Estimates, from a fitted model

For each compound: ML-estimated temperature of fusion [K]; ML-estimated thermal conductivity k [W/(cm K)]; ML-estimated mean atomic volume [Å³]; ML-estimated formation enthalpy per atom [eV/atom]
Li8RuO6 is 1329, 0.0438, 8.54, -1.95
Ge4Li17 is 975, 0.0323, 16.09, -0.33
GeH2C2Cl6 is 253, 0.0130, 22.3, -0.53
LiNSeSi is 1300, 0.071, 15.38, -1.11
Cl6EuI4 is 461, 0.0078, 33.8, -0.97
AuRu [Pm-3m] is 1601, 0.399, 15.20, 0.32
Fe4Gd is 1628, 0.140, 15.10, -0.07
MnPr4 [C2/m] is 989, 0.0143, 30.4, -0.04
Ho26In9N8 is 2079, 0.202, 21.8, -1.09
Co3Zr is 1611, 0.244, 13.20, -0.29
Br14Cs3LaSn2 is 717, 0.00331, 37.4, -1.51
Cl6NaNdRb2 is 1017, 0.0081, 30.8, -2.43
K2IrI6 [Fm-3m] is 758, 0.0066, 37.8, -0.84
PbZr2 is 1900, 0.117, 22.7, -0.46
Cs2I8PdZn2 is 671, 0.00435, 41.7, -0.97
TmV2 is 1542, 0.093, 18.61, 0.00
NbHgI7 is 586, 0.0059, 39.3, -0.42
MgH1.88F0.12 is 1002, 0.068, 9.97, -0.43
KSi2 is 1034, 0.0437, 25.8, -0.11
Ca0.56Sr0.44F2 is 1546, 0.0428, 14.70, -4.24
CdGeLi2Se4 is 1047, 0.0206, 24.3, -0.86
Ca0.92Sr0.08 is 977, 0.71, 44.4, -0.04
Br6K3La is 895, 0.0071, 36.8, -2.14
BiRb9S6 [I4/mcm] is 1005, 0.0057, 34.9, -1.16
Kr0.85N0.15 is 206, 0.0128, 35.9, -0.17
NiO2 [Fm-3m] is 1251, 0.57, 9.56, -0.73
EuCsF4 is 1217, 0.0195, 18.80, -3.78
Na6Cu6As5 is 978, 0.0488, 19.58, -0.34
CaP6 is 1037, 0.0447, 20.8, -0.40
GeO4 [P4/mbm] is 509, 0.056, 14.54, -0.81
F6K3Tb is 1297, 0.0200, 18.72, -3.56
Hf3N is 2533, 0.157, 17.15, -1.07